Surrogate-model predictions

1. hafnon, HfSiO4, Mn at an interstitial site adjacent to a vacancy left by a missing O atom: ML-HSE06 (remark: shallow levels aren't counted) -2/-3 level, VBM-referenced 6.5 eV
2. wurtzite GaN, interstitial H next to interstitial Mn: surrogate HSE06 binding energy of the complex formed via H_i(+1) + Mn_i(0) + e⁻ → H_i–Mn_i(0) 1.34 eV
3. monoclinic ZrO2, Nb_Zr-P_Zr pair: estimated HSE06 (remark: shallow levels aren't counted) ε(+2/+1) measured down from the conduction band edge 1.33 eV
4. litharge-type SnO, K at a Sn site paired with interstitial Li: ML-estimated HSE06 binding energy for E_F pinned at mid-gap 0.37 eV
5. monoclinic HfO2, Ca_Hf-Cd_Hf complex: ML-HSE06 reaction energy gain for Ca_Hf(0) + Cd_Hf(-1) → Ca_Hf–Cd_Hf(-1) 1.04 eV
6. TiO2, mobile interstitial Sn in the +2 charge state, rutile: surrogate r2SCAN kinetic barrier to long-range diffusion 1.38 eV
7. zinc-blende AlAs, B_i in charge state +3: ML-r2SCAN migration barrier 0.83 eV
8. quartz (SiO2) in P3221, complex of Na substituting for Si and a Fe atom at an interstitial site: ML-estimated HSE06 binding energy (positive if they attract) (Fermi level at mid-gap) 4.03 eV
9. θ-Al2O3, complex of Fe in place of one Al atom and a N_i interstitial: surrogate HSE06 binding energy (positive if they attract) (Fe_Al(0) + N_i(+2) → Fe_Al–N_i(+2)) 0.25 eV
10. wurtzite AlN, La occupying one Al site immediately neighbouring Cl at a site normally held by N: ML-estimated HSE06 binding energy of the neutral pair 0.6 eV
11. 4H-SiC in P63mc, Cl in place of one C atom next to Y at a Si site: ML-HSE06 (remark: shallow levels aren't counted) transition level below conduction band (-1/-2) 0.02 eV
12. SiGe, ordered as zinc blende (the real alloy is random), first-neighbour pair formed by a single B atom replacing Ge and substitutional Br on the Ge site: ML-estimated HSE06 binding energy of the neutral pair 1.36 eV
13. hexagonal La2O3, W_La-Na_i pair: surrogate HSE06 reaction energy gain for W_La(+2) + Na_i(+1) → W_La–Na_i(+3) 0.13 eV
14. ZB InP, Se_P-Y_In pair: surrogate HSE06 pair binding energy (Se_P(+1) + Y_In(0) → Se_P–Y_In(+1)) 0.08 eV
15. HfZrO4 in Pc, Fe on the Zr site paired with interstitial O, an ordered alloy: ML-estimated HSE06 binding energy (positive if they attract) (Fe_Zr(+1) + O_i(0) → Fe_Zr–O_i(+1)) 0.63 eV
16. zinc-blende CdTe, 0 state of interstitial W: estimated r2SCAN migration energy 0.87 eV
17. YOF, interstitial Ti atom in charge state +2, rhombohedral: ML-estimated HSE06 kinetic barrier to long-range diffusion 1.78 eV
18. zinc-blende ZnTe, substitutional Se on the Te sublattice diffusing with a Te vacancy in charge state +2: ML-HSE06 migration barrier 1.53 eV
19. wurtzite ZnO, nearest-neighbor pair of tantalum at a zinc site and substitutional carbon on the oxygen sublattice: ML-estimated HSE06 binding energy (positive if they attract) (C_O(0) + Ta_Zn(+3) → C_O–Ta_Zn(+3)) 0.54 eV
20. quartz-type GeO2, Al on Ge's site next to C on O's site: surrogate HSE06 binding energy (positive if they attract) (Al_Ge(-1) + C_O(-2) → Al_Ge–C_O(-3)) -1.97 eV
21. wurtzite BeO, N occupying one O site with a single Lu atom replacing Be as its nearest neighbour: ML-predicted HSE06 binding energy (positive if they attract) (Fermi level at the conduction band's bottom) -0.1 eV
22. 2H-WSe2 in P63/mmc, complex of Ca substituting for W and O at a Se site: ML-HSE06 binding energy at E_F = mid-gap 0.91 eV
23. cubic In2O3, V_O-Be_i complex: estimated HSE06 association energy for v_O(+1) + Be_i(+2) + e⁻ → v_O–Be_i(+2) 0.09 eV
24. BAs, Zr atom at an interstitial site in the 0 charge state, zinc-blende: ML-HSE06 migration barrier 2.63 eV